| crystal | symmetry | theory | average electron effective mass [mₑ] |
|---|---|---|---|
| Mg$_{2}$K$_{6}$O$_{5}$ | C2/m | ML-r2SCAN | 0.4 |